# ML estimates for real and hypothetical materials

ML-r2SCAN+rVV10 gives CdSn4N2H4Cl2 in bilayer form (remark: this method failed a lab check) a separation energy per unit area of 0.386 J/m^2.

ML-HSE06 gives melt-quenched amorphous Se-S-Al-Te-Ga (27 at.% S, 9 at.% Al, 9 at.% Te and 3 at.% Ga, balance Se) (remark: a learned potential made the glass) an estimated band gap excluding tail states of 1.86 eV.

ML-r2SCAN predicts that HoMnFeNi3 in Cm has an intrinsic resistivity at 300 K of 27.1 uOhm cm.

ML-HSE06 predicts that B_Ge in Al2GeSe in I-42d (remark: further charges may be stable) has a transition level ε(-/0) measured from the VBM of 0.09 eV.

ML-r2SCAN+U gives LiTi2O2(PO4)(P2O7) in P-1 an effective mass of holes of 7.3 m_e.

ML-r2SCAN+rVV10 gives monolayer BiOBr on AuAl2(111) an unrelaxed interfacial cleavage energy of 0.33 J/m^2.

ML-r2SCAN+U and PBEsol+U gives Gd2W3O12 in P2_13 a high-frequency relative permittivity of 2.74.

ML-r2SCAN with HSE06's shift gives melt-quenched amorphous lanthanum tungsten hafnium oxide (La0.59W0.31Hf0.1O2.015) (remark: a learned potential made the glass; this method failed a lab check) an estimated Tauc gap energy ET of 4.46 eV.

ML-r2SCAN+D3 gives melt-quenched amorphous Ge-Te-Se-Ga (37 at.% Te, 10 at.% Se and 8 at.% Ga, balance Ge) (remark: a learned potential made the glass) an energy of formation per atom of -0.02 eV atom⁻¹.

ML-r2SCAN with hybrid band edges gives the amorphous Si0.9Mg0.1O1.9–Ga2AsP interface (remark: a learned potential made the glass; this method failed a lab check) a CBO (barrier for electrons) of 3.33 eV.

ML-r2SCAN+rVV10 predicts that the IrTe2/1L BiOBr contact has an unrelaxed interfacial cleavage energy of 0.23 J/m^2.

ML-r2SCAN with HSE06 band edges predicts that Vac_Mg in LiMgOF in Pnma (remark: further charges may be stable) has a transition level ε(0/+) measured from the VBM of 0.74 eV.